# Neural-network predictions

With ML-r²SCAN with HSE06 band edges, we obtain for C substituting for Sb (C_Sb) in hafnium palladium aluminum antimonide (Hf2Pd2AlSb) (space group I-42d) (at the allowed chemical potentials that minimize its formation energy) (remark: further charges may be stable) an E_form (E_F at midgap) of 5.85 eV.